Crystal; Space group; Case; Method; Remark; Result
β-Al0.5In0.25Ga1.25O3/β-Al1.25Ga0.75O3 interface, strained to β-Al1.25In0.25Ga0.5O3 (−201); -; -; an ML model of a dielectric-dependent hybrid + spin-orbit coupling; this method failed a lab check; electron barrier from the first layer into the second 0.8 eV
Na2PbUO6; Pc, No. 7; -; ML-r²SCAN; -; mean lattice thermal conductivity with one isotope of each element at 300 K by the Boltzmann equation in r2SCAN 1.9 W/(m K)
ZnSi23; I4/mmm, No. 139; (1 0 0)-oriented surface; ML-r²SCAN; -; surface energy 1.4 J/m2
BaSe (100) on top of RbDyO2 (0001); -; -; ML-r2SCAN+rVV10; this method failed a lab check; work of separation 0.2 J/m²